Estimated by a model fitted to DFT

Formula, Functional, Remark, Interfacial work of separation [J m⁻²]
trigonal TiTe2(0001) covered by tetragonal Nb3B2(110), ML-predicted r²SCAN+rVV10, -, 1.9
cubic LiH(100) covered by cubic MgSe2(100), ML-predicted r²SCAN+rVV10, -, 0.4
I-43d Bi4Si3O12(110) on R-3 BaSnF6(01-12), ML-predicted r²SCAN+rVV10, -, 0.6
tetragonal Gd2BiO2(001) covered by hexagonal Ti2InN(0001), ML-predicted r²SCAN+rVV10, -, 3.3
orthorhombic MoO3(100) covered by cubic Fe(110), ML-predicted r²SCAN+rVV10, this method failed a lab check: work of separation, 2
tetragonal Ba2SnO4(001) covered by cubic Cu(100), ML-predicted r²SCAN+rVV10, this method failed a lab check: work of separation, 0.8
hexagonal TaSi2(0001) covered by hexagonal Ti3AlC2(0001), ML-predicted r²SCAN+rVV10, -, 4.7
hexagonal ThNi2(10-11) covered by rhombohedral LaCuO3(11-20), ML-predicted r²SCAN+rVV10, -, 4.3
cubic Nb3Pt(111) covered by trigonal Sb2Te(0001), ML-predicted r²SCAN+rVV10, -, 2.9
Fm-3m Pd(111) on I-42d AgGaSe2(101), ML-predicted r²SCAN+rVV10, this method failed a lab check: work of separation, 1.8
orthorhombic ThS2(001) covered by cubic YNi2(111), ML-predicted r²SCAN+rVV10, this method failed a lab check: work of separation, 2.2
cubic BaSnO3(110) covered by tetragonal InGaAs2(100) [zincblende (110)], ML-predicted r²SCAN+rVV10, -, 1.4